Output of a DFT surrogate for known or invented materials

At the ML-DFT-r2SCAN level, Pd$_{7}$Gd$_{2}$ in R$\bar{3}$m shows a real dielectric function ε$_{1}$(633 nm) of -2.0. According to ML-DFT-r2SCAN, Pt$_{3}$NiZn$_{2}$Al$_{3}$Ti$_{4}$Mg in Amm2 has a real dielectric function ε$_{1}$(633 nm) of -1.3. According to ML-DFT-r2SCAN, Pd2MgNi3Sn4 in P-4m2 has a real dielectric function ε$_{1}$(633 nm) of -3.0. According to ML-DFT-r2SCAN, Ca4Rh8P7 in P21/m has a real dielectric function ε$_{1}$(633 nm) of 1.1. At the ML-DFT-r2SCAN level, V$_{2}$AgCa$_{8}$ in P$\bar{6}$2m shows a real dielectric function ε$_{1}$(633 nm) of -7.6. At the ML-DFT-r2SCAN level, AuSn$_{6}$AgLa$_{4}$ in R$\bar{3}$m shows a real dielectric function ε$_{1}$(633 nm) of -0.2. According to ML-DFT-r2SCAN, FeSi$_{3}$Pt$_{4}$ in I4/mmm has a real dielectric function ε$_{1}$(633 nm) of 4.1. At the ML-DFT-r2SCAN level, Ru$_{3}$YP$_{2}$ in Pmc2$_{1}$ shows a real dielectric function ε$_{1}$(633 nm) of 7.3. According to ML-DFT-r2SCAN, Sc3RuC4 in C2/m has a real dielectric function ε$_{1}$(633 nm) of 8.9. According to ML-DFT-r2SCAN, Zn$_{9}$Cu$_{7}$ in Pm$\bar{3}$m has a real dielectric function ε$_{1}$(633 nm) of -12.5. At the ML-DFT-r2SCAN level, ZnMgSb in F$\bar{4}$3m shows a real dielectric function ε$_{1}$(633 nm) of 9.1. At the ML-r2SCAN+rVV10 level, ZnCu$_{2}$InSr$_{4}$ in P$\bar{6}$m2 shows a real dielectric function ε$_{1}$(633 nm) of -9.3. According to ML-DFT-r2SCAN, Ir$_{2}$Co$_{2}$La$_{3}$Ba in P6/mmm has a real dielectric function ε$_{1}$(633 nm) of 5.0. According to ML-DFT-r2SCAN, La2LiAl in P4/mmm has a real dielectric function ε$_{1}$(633 nm) of -6.2. According to ML-DFT-r2SCAN, GaPd$_{6}$Sc$_{2}$ in R3m has a real dielectric function ε$_{1}$(633 nm) of 2.7. According to ML-r2SCAN+rVV10, RuBi$_{4}$NiS$_{10}$ in P4mm has a real dielectric function ε$_{1}$(633 nm) of 9.9.